compound, symmetry, theory, remark, predicted bandgap [eV]
TbAs2O4Cl, P4/mmm, ML-DFT-HSE06, 4f levels left out, 2.5
CuCdAuTe3, Cm, ML-DFT-HSE06, -, 0.0
Zn3Te2S, Cmc21, ML-DFT-HSE06, -, 2.5
NaCd2ScHf2S8, R-3m, ML-DFT-HSE06, -, 2.1
InSn3Te4, P4/mmm, ML-DFT-HSE06, -, 0.0
GdScAlB6, Pbam, ML-DFT-HSE06, -, 0.0
GdHS, P-6m2, ML-HSEsol, -, 2.5
Gd4GaTe3, P2/c, ML-DFT-HSE06, -, 0.0
Bi5Ir2O12, C2/m, ML-DFT-HSE06, -, 0.1
Ga12Nb3VO28, C2/m, ML-DFT-HSE06, -, 3.5
SnGe2S3, Cm, ML-DFT-HSE06, -, 1.1
C21H14N4, Pc, ML-DD-r2SCANH with spin-orbit coupling, -, 3.6
Cu2GeSe2, R-3m, ML-DFT-HSE06, -, 0.3
Li3ScCr2Te6, C2/m, ML-DFT-HSE06, -, 0.6
Ba4As2S, I41/amd, ML-DFT-HSE06, -, 1.3
ZnBe3Mo4N8, Pm, ML-DFT-HSE06, -, 1.5
MgAl2As2Te, Cmc21, ML-evGW0, -, 3.3
Mo3OS3, R-3, ML-DFT-HSE06, -, 0.0
BeIn2GeN4, Pmn21, ML-G0W0 with spin-orbit coupling, -, 2.4
Mg35FeO36, P6/mmm, ML-DFT-HSE06, -, 3.9
Ac3Zn2CaO9, P-3m1, ML-DFT-HSE06, -, 0.0
Rb5NpGeS6, R-3m, ML-DFT-HSE06, -, 1.5
Cs2AgSb, Cmcm, ML-DFT-HSE06, -, 1.7
ordered Sr0.5Ca0.5PaO4, P2/c, ML-DFT-HSE06, -, 4.0
HgTe2O2F10, C2/c, ML-DFT-HSE06, -, 4.4
Ba2Zn3Se5, Cmc21, ML-DD-RSH-CAM with spin-orbit coupling, -, 2.8
CsAgH2Cl4, I222, ML-DFT-HSE06, -, 5.0
Rb4Br3F, P2/c, ML-DD-r2SCANH with spin-orbit coupling, -, 7.8
Sr3Ca2Ge2N6, C2/c, ML-DFT-HSE06, -, 2.9
Gd4Hf2TiS13, P-1, ML-HSE06+D3, -, 1.6
LiSiSe2, P-1, ML-DFT-HSE06, -, 2.7
Ba2Zn2ClF7, P21/m, ML-DFT-HSE06, -, 6.4